Calculated results with some random noise added

baddeleyite-type HfO2, Al_Hf–Sc_Hf
functional: approximate HSE06
remark: the host may rearrange around Al_Hf–Sc_Hf(0)
Eb for neutral pair from neutral constituents (positive means attraction): 1.16 eV

diamond cubic Si [Fd-3m], Sb on Si's site next to interstitial Si
functional: approximate HSE06
Eb for Sb_Si (q = +1) + Si_i (q = +1) -> (Sb_Si–Si_i) (q = +2) (positive means attraction): -0.34 eV

Cu2O [Pn-3m], Mg on Cu's site next to N on O's site
functional: approximate HSE06
remark: Mg_Cu–N_O(0) has rearranged away from the named sites
Eb for Mg_Cu (q = +1) + N_O (q = -1) -> (Mg_Cu–N_O) (q = 0) (positive means attraction): 1.14 eV

monoclinic ZrO2 [P21/c], Ca on Zr's site next to Ti on Zr's site
functional: approximate HSE06
remark: the host may rearrange around Ca_Zr–Ti_Zr(+1); a lower state of Ca_Zr–Ti_Zr(+1) may be missing; the host may rearrange around Ca_Zr(0)
Eb for Ca_Zr (q = 0) + Ti_Zr (q = +1) -> (Ca_Zr–Ti_Zr) (q = +1) (positive means attraction): 0.83 eV

beta-Ga2O3, F_O–N_O
functional: approximate HSE06
Eb for F_O (q = +1) + N_O (q = +1) -> (F_O–N_O) (q = +2) (positive means attraction): 0.01 eV

theta-Al2O3, Si_Al–Vac_O
functional: approximate HSE06
Eb for Si_Al (q = 0) + Vac_O (q = 0) -> (Si_Al–Vac_O) (q = 0) (positive means attraction): 1.58 eV

4H-SiC [P6_3mc, No. 186], Sc_Si–Vac_Si
functional: approximate HSE06
remark: Sc_Si–v_Si(-2) can rearrange into a lower defect; Sc_Si–v_Si can rearrange into a lower defect; v_Si can rearrange into a lower defect
Eb for Sc_Si (q = -1) + Vac_Si (q = -1) -> (Sc_Si–Vac_Si) (q = -2) (positive means attraction): -0.62 eV

α-quartz SiO2, C_Si–Ga_Si
functional: approximate HSE06
Eb for C_Si (q = 0) + Ga_Si (q = -1) -> (C_Si–Ga_Si) (q = -1) (positive means attraction): 0.28 eV

HfSiO4 [I4_1/amd, No. 141], Si_Hf–Ti_Hf
functional: approximate HSE06
Eb for Si_Hf (q = -2) + Ti_Hf (q = -1) -> (Si_Hf–Ti_Hf) (q = -3) (positive means attraction): -0.14 eV

hexagonal GaN, Vac_Ga–Vac_N
functional: approximate HSE06
Eb for EF at midgap (positive means attraction): 2.46 eV

InGaZnO4 [P2/m, No. 10], Vac_O–Vac_Zn, an ordered alloy
functional: approximate HSE06
Eb for Vac_O (q = +2) + Vac_Zn (q = -2) -> (Vac_O–Vac_Zn) (q = 0) (positive means attraction): 1.68 eV

quartz-type GeO2, P_Ge–Vac_Ge
functional: approximate HSE06
remark: P_Ge–v_Ge(-3) may not be converged; P_Ge–v_Ge can rearrange into a lower defect; v_Ge(-4) may not be converged; v_Ge can rearrange into a lower defect
Eb for P_Ge (q = +1) + Vac_Ge (q = -4) -> (P_Ge–Vac_Ge) (q = -3) (positive means attraction): 3.04 eV

zinc-blende GaAs, In_Ga–Vac_As
functional: approximate HSE06
remark: v_As can rearrange into a lower defect
Eb for neutral pair from neutral constituents (positive means attraction): 0.52 eV

zincite (ZnO), Cl_O–Cl_O
functional: approximate HSE06
Eb for neutral pair from neutral constituents (positive means attraction): -1.07 eV